Estimates for ideal, clean interfaces

Calculations on tetragonal MoSi2(110) grown on monoclinic Hf2Te(001) with surrogate r²SCAN+rVV10 yield a work of separation of 1.79 J/m².
With surrogate r²SCAN+rVV10, we obtain for Pm-3m TaIr3(100) on P43212 Cu2S(101) (remark: this method failed a lab check: work of separation) a work of separation of 3.32 J/m².
With surrogate r²SCAN+rVV10, we obtain for rhombohedral KErTe2(10-14) grown on β-BeO2H2(001) a work of separation of 0.77 J/m².
With surrogate r²SCAN+rVV10, we obtain for fcc Ac(111) grown on tetragonal SrS2(112) (remark: this method failed a lab check: work of separation) a work of separation of 2.4 J/m².
With surrogate r²SCAN+rVV10, we obtain for fcc Ag(111) grown on hexagonal WB2(0001) a work of separation of 3.46 J/m².
Calculations on hexagonal BaAgSb(0001) grown on cubic AlAs(111)A with surrogate r²SCAN+rVV10 yield a work of separation of 0.6 J/m².
With surrogate r²SCAN+rVV10, we obtain for tetragonal ZrAl3(001) grown on skutterudite IrAs3(100) (remark: this method failed a lab check: work of separation) a work of separation of 2.15 J/m².
Calculations on Pm-3n Cr3Si(100) on P-3m1 Tm2O2S(0001) with surrogate r²SCAN+rVV10 (remark: this method failed a lab check: work of separation) yield a work of separation of 2.2 J/m².
With surrogate r²SCAN+rVV10, we obtain for P63/mmc Zn(0001) on R-3 MnTiO3(0001) (remark: this method failed a lab check: work of separation) a work of separation of 1.16 J/m².
With surrogate r²SCAN+rVV10, we obtain for Fd-3m Bi2Ir2O7(111) on Pm-3m Sr3SnO(100) a work of separation of 2.88 J/m².
With surrogate r²SCAN+rVV10, we obtain for cubic CuBr(110) grown on tetragonal Cu2S(101) a work of separation of 0.43 J/m².
With surrogate r²SCAN+rVV10, we obtain for R-3m As(0001) on P63mc ZnO(10-10) (remark: this method failed a lab check: work of separation) a work of separation of 0.61 J/m².
With surrogate r²SCAN+rVV10, we obtain for C15 HfMo2(100) grown on tetragonal KGa3(112) (remark: this method failed a lab check: work of separation) a work of separation of 2.81 J/m².
Calculations on La(001) in contact with GaN(10−10) with surrogate r²SCAN+rVV10 (remark: this method failed its lab check) yield a work of separation of 2.42 J/m².
With surrogate r²SCAN+rVV10, we obtain for columbite CaNb2O6(100) grown on rock-salt KH(110) a work of separation of 1.16 J/m².
Calculations on Cmcm YGe(111) on Pnma NiSi(001) with surrogate r²SCAN+rVV10 yield a work of separation of 2.31 J/m².